# Machine-learning estimates for materials that may not exist (not simulated directly)

ML-r2SCAN+rVV10 predicts that rhombohedral Sc2Sb4S (R-3m) has a bulk modulus of 53 GPa.